{"compound": "Ni₅Pt₆", "space_group": "P1", "method": "ML-r2SCAN", "plasma energy ħω_p [eV]": 3.95}
{"compound": "Y₃RhPt₂Al₂Sn", "space_group": "Amm2", "method": "ML-r2SCAN", "plasma energy ħω_p [eV]": 3.69}
{"compound": "Ca₄TiAs₅", "space_group": "Immm", "method": "ML-r2SCAN", "plasma energy ħω_p [eV]": 3.08}
{"compound": "Ti₅AgZn₆", "space_group": "Immm", "method": "ML-r2SCAN", "plasma energy ħω_p [eV]": 2.68}